Learned estimates of DFT results for real and hypothetical materials (not simulated directly).

When intermetallic YPt5 in P6/mmm, no. 191 is calculated with ML-r²SCAN, the ħω_p is 5.30 eV.